These calculated values have been blurred a little, so none is exact

According to approximate HSE06, substitutional boron on the gallium sublattice paired with substitutional gallium on the arsenic sublattice in zinc-blende GaAs (remark: B_Ga–Ga_As can rearrange into a lower defect) has a binding energy (positive if they attract) (B_Ga(0) + Ga_As(+1) → B_Ga–Ga_As(+1)) of 0.66 eV.